formula	symmetry	system	method	result
orthorhombic Li₂MoSi	F222, #22	-	ML-DFT-r2SCAN	650 nm reflectance 50 %
Rb2CdSiO4	Pc	at 300 K	ML-DFT-r2SCAN	specific-heat-weighted anharmonic phonon linewidth in percent of frequency 6.1
trigonal Ti₂In₄O₉	P3̄c1, #165	calculated at 300 K	ML-r²SCAN+U	constant-volume heat capacity 2.7 MJ/(m³ K)
Ag2In2TeS3	Cm	-	ML-DFT-r2SCAN	density-of-states mass of conduction electrons 0.11 m_0
rhombohedral BaSb₂Te₄	R3̄m, #166	V_Sb⁰ center	ML-r²SCAN+rVV10	M_tot(with vacancy) − M_tot(pristine) 0.00 μ_B
tetragonal MoZnSb₆	P4/mmm, #123	-	ML-DFT-r2SCAN	elastic constant C66 54 GPa
scheelite LiLuF₄	-	-	ML-DFT-r2SCAN	predicted derivative of the smallest direct gap with respect to ln V -5.1 eV
triclinic ScInGa₂Pt₅Au₇	P1, #1	-	ML-DFT-r2SCAN	imaginary part of the interband dielectric function at 2 eV 20